| compound | symmetry | functional | result |
|---|---|---|---|
| LiNp$_3$Rb$_4$S$_8$ | No. 166 | ML-r2SCAN+rVV10 | cohesive energy of the solid 4.59 eV per atom |
| Mo2As2O11 | R32 | ML-DD-r2SCANH with spin-orbit coupling | lowest direct band-to-band transition energy minus band gap in DD-r2SCANH 0.021 eV |